Estimated by a model fitted to DFT

At the ML-estimated r2SCAN+rVV10 level, I4/mmm Hf3Te2(001) on I41/amd Mo2N(101) shows a work of separation W_sep of 1.76 J/m².
According to ML-estimated r2SCAN+rVV10, cubic silver hexafluoroantimonate (110)/cubic iridium triantimonide (110) has a work of separation W_sep of 0.72 J/m².
According to ML-estimated r2SCAN+rVV10, hexagonal MgMoN2(10-12)/cubic cadmium sulfide (100) has a work of separation W_sep of 1.26 J/m².
According to ML-estimated r2SCAN+rVV10, CuPd(110)/zinc metatitanate (0001) (ilmenite structure) (remark: this method failed a lab check: a work of adhesion's change between two substrates) has a work of separation W_sep of 1.23 J/m².
According to ML-estimated r2SCAN+rVV10, Pm-3m TiRu(111) on Fm-3m LaSe(100) has a work of separation W_sep of 2.35 J/m².
At the ML-estimated r2SCAN+rVV10 level, cubic iron(111)/trigonal InSiTe3(0001) (remark: this method failed a lab check: work of separation) shows a work of separation W_sep of 1.97 J/m².
At the ML-estimated r2SCAN+rVV10 level, hexagonal manganese bismuth (10-10)/hexagonal cadmium sulfide (11-20) (remark: this method failed a lab check: work of separation) shows a work of separation W_sep of 0.58 J/m².
At the ML-estimated r2SCAN+rVV10 level, cubic aluminum(110)/cubic LaMg3(110) shows a work of separation W_sep of 1.9 J/m².
At the ML-estimated r2SCAN+rVV10 level, cubic MgPd(110)/orthorhombic SrSn(001) shows a work of separation W_sep of 1.38 J/m².
At the ML-estimated r2SCAN+rVV10 level, R-3m PtTe(0001) on Cmcm Sr2Ta2O7(010) (remark: this method failed a lab check: work of separation) shows a work of separation W_sep of 0.36 J/m².
According to ML-estimated r2SCAN+rVV10, cubic LaCd(111)/hexagonal beryllium oxide (0001)B (remark: this method failed a lab check: work of separation) has a work of separation W_sep of 1.91 J/m².
According to ML-estimated r2SCAN+rVV10, titanium disilicide (111) [Fddd]/rhombohedral PtCoO2(0001) has a work of separation W_sep of 5.61 J/m².
At the ML-estimated r2SCAN+rVV10 level, cubic AuZn(100)/cubic zinc selenide (110) (remark: this method failed a lab check: work of separation) shows a work of separation W_sep of 0.98 J/m².
At the ML-estimated r2SCAN+rVV10 level, rhombohedral HgIn(01-12)/rhombohedral antimony telluride (0001) (remark: this method failed a lab check: work of separation) shows a work of separation W_sep of 0.5 J/m².
According to ML-estimated r2SCAN+rVV10, cubic thorium(110)/tetragonal Mo5Ge3(110) has a work of separation W_sep of 2.92 J/m².
According to ML-estimated r2SCAN+rVV10, cubic ZrMo2(110)/orthorhombic Ru2Si(010) has a work of separation W_sep of 4.91 J/m².
At the ML-estimated r2SCAN+rVV10 level, orthorhombic BiTi8O7(010)/tetragonal tin(110) shows a work of separation W_sep of 1.25 J/m².
According to ML-estimated r2SCAN+rVV10, nickel monoaluminide (110)/magnesium titanate (10−14) (ilmenite structure) (remark: this method failed a lab check: a work of adhesion's change between two substrates) has a work of separation W_sep of 1.19 J/m².
At the ML-estimated r2SCAN+rVV10 level, orthorhombic calcium sulfate (001)/trigonal InSiTe3(0001) shows a work of separation W_sep of 0.23 J/m².
At the ML-estimated r2SCAN+rVV10 level, hexagonal molybdenum diselenide (0001)/orthorhombic Ca3VN3(010) shows a work of separation W_sep of 0.67 J/m².
According to ML-estimated r2SCAN+rVV10, tungsten(100) [Pm-3n]/cubic LaCd(100) has a work of separation W_sep of 3.17 J/m².
At the ML-estimated r2SCAN+rVV10 level, P63/mmc PdTe(0001) on Fd-3m YRh2(100) shows a work of separation W_sep of 3.29 J/m².
At the ML-estimated r2SCAN+rVV10 level, cubic PrCd(111)/orthorhombic gadolinium orthogallate (110) (remark: this method failed a lab check: work of separation) shows a work of separation W_sep of 1.93 J/m².
According to ML-estimated r2SCAN+rVV10, monoclinic Nb2Se(100)/hexagonal lutetium(0001) has a work of separation W_sep of 2.63 J/m².